compound  symmetry  theory  remark  result
Hf₂Si₃Pt₃₀O₄₀  No. 99  ML-DFT-r2SCAN  -  resistivity at 300 K 14.5 μΩ cm
RhTe₂ contact to monolayer WSSe (Se side down)  -  ML-r²SCAN+rVV10 with HSE06 band edges  this method failed a lab check  electron barrier 1.48 eV